A machine-learned model estimated all of the following values to approximate the stated functional; they are not calculations or measurements. Some random noise has been added.

According to surrogate HSE06, the neutral-pair binding energy for a single Co atom replacing Ti as a nearest neighbour of an extra Li atom between lattice sites in TiO2 (I41/amd) equals 3.2 eV.
The predicted binding energy (drop in energy from two distant neutral defects to one neutral pair) for the centre in InGaZnO4 resulting from the capture of a single Co interstitial by an empty Ga lattice site, using surrogate HSE06, is 7.1 eV.
Method: surrogate HSE06; property: defect binding energy (pair and separate parts all uncharged, positive means bound); structure: ZnS (F-43m) with substitutional Be on the Zn site sitting right next to one Ru atom in an interstitial position; value: about 1.1 eV.
Surrogate HSE06 | a pair of adjacent defects in bulk 2H-MoS2 comprising Te on the S sublattice and interstitial Co (remark: all defects neutral) | binding energy | 0.29 eV
When Hf at an interstitial site in the first coordination shell of one Au atom in an interstitial position in GeO2 (P42/mnm) is treated with surrogate HSE06, the pair binding energy (energy of the isolated neutral defects minus that of the neutral pair) is about 0.9 eV.
Here the defect-defect binding energy for one Pt atom in an interstitial position paired with an interstitial F atom at nearest-neighbour distance in zircon, ZrSiO4 (remark: all defects neutral) is given by surrogate HSE06 as 4.9 eV.
If you need the binding energy (neutral pair relative to its separate neutral parts, positive if bound) for the nearest-neighbour configuration of a single B interstitial and a single Zr vacancy in ZrO2, surrogate HSE06 gives 9.3 eV.
System: an interstitial Sc atom and substitutional F on the O site on neighbouring sites in La2O3 (P-3m1); functional: surrogate HSE06; binding energy (neutral pair relative to its separate neutral parts, positive if bound): 0.06 eV.
The short answer is that the surrogate HSE06 binding energy (energy released when two neutral defects form a neutral pair) for a pair of adjacent defects in anatase TiO2 comprising the Cl_O substitutional defect and one Ta atom in place of a host Ti atom is 0.86 eV.
Surrogate HSE06 pairing energy (isolated neutral defects minus neutral pair, positive if bound) for Ta substituting for Si in the first coordination shell of the Cr_i defect in orthorhombic Si2N2O: about 1.50 eV.
Modelling one P atom in place of a host O atom and an extra Hf atom between lattice sites in adjacent positions in the SnO2 (P42/mnm) lattice with surrogate HSE06, one finds that the binding energy (neutral pair relative to its separate neutral parts, positive if bound) is 2.89 eV.
At the surrogate HSE06 level, the neutral-pair binding energy (positive when the pair is more stable than its separate neutral parts) for an adsorbed Ni atom as a nearest neighbour of the Hf adatom in monolayer WSe2 is 1.8 eV.
For the 1NN complex of S occupying one O site with substitutional F on the O site in anatase TiO2, the defect binding energy (pair and separate parts all uncharged, positive means bound) at the surrogate HSE06 level of theory is about 0.4 eV.
The predicted neutral-pair binding energy for an extra Mn atom between lattice sites paired with a single In atom replacing B at nearest-neighbour distance in BN (P63/mmc), using surrogate HSE06, is 1.57 eV.
For the 1NN complex of Sb substituting for O with interstitial Al in Al2O3 (C2/m), the binding energy (cost of moving the two defects far apart, all species neutral) at the surrogate HSE06 level of theory is 3.7 eV.
With exchange and correlation described by surrogate HSE06, the pairwise binding energy for a vacancy on the Se sublattice immediately neighbouring a single Bi atom replacing Se in monolayer MoSe2 (remark: all defects neutral) is 1.8 eV.
